Surrogate-model predictions

Crystal  Symmetry  System  Method  Result
theta-Al2O3  -  nearest-neighbor pair of Sn substituting for Al and a Ni atom occupying an Al site  ML-HSE06  charge-conserving binding energy for Ni_Al(+1) + Sn_Al(+1) → Ni_Al–Sn_Al(+2) -0.57 eV
monoclinic HfO2  -  V_Hf-K_i pair  ML-HSE06  binding energy for all-neutral constituents 6.07 eV
4H-SiC  P63mc  Cl_Si-O_C complex  estimated HSE06  pair binding energy for a Fermi level at the conduction band's bottom 3.36 eV
wurtzite GaN  P63mc  substitutional Mo on the Ga site and the Na_i defect side by side  estimated HSE06  binding energy (positive if they attract) (between neutral defects) 0.4 eV
β-Ga2O3  C2/m  nearest-neighbor pair of a vacancy on the Ga site and substitutional Sr on the Ga sublattice  ML-estimated HSE06  energy lowering upon pairing, Sr_Ga(-1) + v_Ga(-3) → Sr_Ga–v_Ga(-4) -0.39 eV